Estimated by a model fitted to DFT

Calculations on a film of Al (001) on LaGaO3 (120) (orthorhombic perovskite structure) with ML-r2SCAN+rVV10 (remark: this method failed a lab check: a work of adhesion's change between two substrates) yield a work of separation of 1.34 J/m².